Estimates for ideal, clean interfaces

TiSi2 (010) [Cmcm] covered by Sc2C (01-11) by ML-r²SCAN+rVV10 → ideal work of separation (W_sep) 2.68 J m⁻²